ML-r²SCAN+rVV10 gives amorphous Bi2O3/WO3-doped TiO2 (8.7 mol% Bi2O3 and 4.3 mol% WO3) (remark: a learned potential made the glass) a dens. of 5.09 g/cm3. ML-r²SCAN+rVV10 predicts that amorphous ZrO2-Al2O3-Lu2O3-TiO2 (molar ratio 67.1:15.9:6.1:11) (remark: a learned potential made the glass) has a dens. of 5.28 g/cm3. ML-r²SCAN+rVV10 predicts that amorphous SnO2-ZnO-Ga2O3 (molar ratio 48.4:44.1:7.5) (remark: a learned potential made the glass) has a dens. of 6.14 g/cm3. ML-r2SCAN predicts that amorphous Ir50Ta44Ga6 (remark: a learned potential made the glass) has a dens. of 16.20 g/cm3. ML-r²SCAN+rVV10 predicts that amorphous Ta2O5-SiO2-ZrO2 (molar ratio 56.2:29.7:14.1) (remark: a learned potential made the glass) has a dens. of 6.36 g/cm3. ML-r²SCAN+rVV10 predicts that amorphous SnO2-ZrO2 (47 mol% ZrO2, balance SnO2) (remark: a learned potential made the glass) has a dens. of 6.03 g/cm3. ML-r²SCAN+rVV10 predicts that amorphous TiO2-Nb2O5-ZrO2 (molar ratio 79.1:9.9:11) (remark: a learned potential made the glass) has a dens. of 4.26 g/cm3. ML-r²SCAN+rVV10 predicts that amorphous Y2O3-B2O3-HfO2 (molar ratio 56.6:20.4:23) (remark: a learned potential made the glass) has a dens. of 5.35 g/cm3.